Machine-learning estimates, not calculations

According to ML-predicted r2SCAN, zinc hopping via vacancies in ZrN [Fm-3m] (rock-salt, on N's site, paired with a vacancy of N) has a long-range migration barrier of 3.59 eV.
At the surrogate HSE06 level, a complex of Ba in place of one In atom and substitutional Mg on the In sublattice in bixbyite In2O3 [Ia-3] (remark: shallow levels aren't counted) shows a location of ε(0/-1) above the valence band edge of 1.27 eV.
At the ML-predicted HSE06 level, a complex of substitutional Ag on the Ge sublattice and a vacancy on the Ge site in SiGe, ordered as zinc blende (the real alloy is random) shows a binding energy in the neutral charge state of 1.53 eV.
According to ML-estimated HSE06, an interstitial Ga atom next to Ag substituting for Ga in wurtzite GaN (remark: shallow levels aren't counted) has a thermodynamic charge transition level (+2/+1) from the valence band of 0.13 eV.
At the ML-HSE06 level, a complex of Ga at an O site and Zr in place of one Si atom in alpha-quartz SiO2 shows a binding energy for E_F pinned at the valence band's top of 2.69 eV.
At the ML-predicted HSE06 level, interstitial Li adjacent to interstitial Fe in HfZrO4 [Pc] (an ordered alloy) shows a binding energy (positive if they attract) (Fe_i(0) + Li_i(-1) → Fe_i–Li_i(-1)) of 0.57 eV.
At the ML-predicted r2SCAN level, substitutional Au on the Si sublattice diffusing with a Si vacancy in the 0 charge state in Si [Fd-3m] (diamond-cubic) shows a kinetic barrier to long-range diffusion of 1.13 eV.
According to surrogate r2SCAN, vacancy-mediated P_O (V_O partner) in charge state +1 in Al2O3 [C2/m] (θ-phase) has a diffusion barrier of 2.77 eV.
According to ML-HSE06, Ba on Si's site next to interstitial N in orthorhombic Si2N2O has an energy lowering upon pairing, Ba_Si(-1) + N_i(0) → Ba_Si–N_i(-1) of 1.88 eV.
According to surrogate HSE06, the In_Hf-V_Hf complex in m-HfO2 (remark: shallow levels aren't counted) has a E(+1/0) − E_VBM of 0.66 eV.
At the surrogate HSE06 level, Be on Zn's site next to Be on Zn's site in zinc-blende ZnS [F-43m] shows a neutral complex dissociation energy of -0.02 eV.
At the ML-predicted HSE06 level, Cl on C's site next to interstitial Na in 4H-SiC shows a binding energy when E_F lies at the conduction band's bottom of 1.15 eV.
At the estimated HSE06 level, Pt atom at an interstitial site, q = 0 in bulk 2H-WSe2 shows a migration barrier of 1.24 eV.
According to estimated HSE06, potassium at a gallium site paired with a magnesium atom occupying a gallium site in β-Ga2O3 has a stabilization energy of the pair in K_Ga(0) + Mg_Ga(0) → K_Ga–Mg_Ga(0) of 0.93 eV.
According to ML-HSE06, a complex of the Ga_O substitutional defect and Cl at a site normally held by O at nearest-neighbour separation in monoclinic ZrO2 has a binding energy (Fermi level at the host's own trapped hole's level) of -0.82 eV.
At the estimated HSE06 level, the nearest-neighbour configuration of Se occupying one O site and one As atom in place of a host La atom in hexagonal La2O3 shows a binding energy of the +2 complex of 1.52 eV.